Machine-learning estimates, not calculations

## ZrMo₂ (110) on a NdRhO₃ (100) substrate
ML-r²SCAN+rVV10 results
remark: this method failed a lab check: work of separation
work of separation per unit area: 5.14 J/m^2

## TiSb₂ (112) on a hexagonal MoS₂ (0001) substrate
ML-r²SCAN+rVV10 results
remark: this method failed a lab check: work of separation
work of separation per unit area: 0.48 J/m^2

## P-3m1 CaMg2N2(0001) on Fm-3m PbF2(111)
ML-r²SCAN+rVV10 results
work of separation per unit area: 0.79 J/m^2

## Co₂FeAl (110) on a Sr₂NBr (101̄4) substrate
ML-r²SCAN+rVV10 results
remark: this method failed a lab check: work of separation
work of separation per unit area: 0.89 J/m^2